| Crystal | Method | Remark | Result |
|---|---|---|---|
| YxBi1−xScO3 (x = 0.5)–SrZrO3 heterointerface grown on GdScO3(001) | an ML model of a dielectric-dependent hybrid+SOC | this method failed a lab check | valence-band edge of Y0.5Bi0.5ScO3 above that of SrZrO3 1.41 eV |
| BaxSr1−xHfO3 (x = 0.5)–Ba0.5Sr0.5Zr0.75Sn0.25O3 heterointerface grown on CaZrO3(001) | an ML model of a dielectric-dependent hybrid+SOC | this method failed a lab check | valence-band edge of Ba0.5Sr0.5HfO3 above that of Ba0.5Sr0.5Zr0.75Sn0.25O3 0.09 eV |
| β-Al0.25In0.25Ga1.5O3–β-(AlxGa1−x)2O3 (x = 0.375) heterointerface grown on β-AlGaO3(010) | an ML model of a dielectric-dependent hybrid+SOC | this method failed a lab check | valence-band edge of β-Al0.25In0.25Ga1.5O3 above that of β-Al0.75Ga1.25O3 0.05 eV |
| Ba0.5Sr0.5Zr0.5Hf0.5O3–LaScO3 heterointerface grown on CaTiO3(001) | an ML model of a dielectric-dependent hybrid+SOC | this method failed a lab check | valence-band edge of Ba0.5Sr0.5Zr0.5Hf0.5O3 above that of LaScO3 -0.51 eV |
| YGaO3–NaxAg1−xSbO3 (x = 0.5) heterointerface grown on YScO3(001) | an ML model of a dielectric-dependent hybrid+SOC | this method failed a lab check | valence-band edge of YGaO3 above that of Na0.5Ag0.5SbO3 -0.79 eV |
| Ca0.5Pb0.5HfO3/Sr0.5Pb0.5HfO3 on KTa0.75Nb0.25O3(001) | an ML model of a dielectric-dependent hybrid+SOC | this method failed a lab check | valence-band edge of Ca0.5Pb0.5HfO3 above that of Sr0.5Pb0.5HfO3 0.28 eV |
| β-AlIn0.5Ga0.5O3/β-Al0.25In0.5Ga1.25O3 on β-Al0.25In0.5Ga1.25O3(010) | an ML model of a dielectric-dependent hybrid+SOC | this method failed a lab check | valence-band edge of β-AlIn0.5Ga0.5O3 above that of β-Al0.25In0.5Ga1.25O3 -0.19 eV |
| LaGaO3–BaSnxTi1−xO3 (x = 0.25) heterointerface grown on CaTiO3(001) | an ML model of a dielectric-dependent hybrid+SOC | this method failed a lab check | valence-band edge of LaGaO3 above that of BaSn0.25Ti0.75O3 -0.11 eV |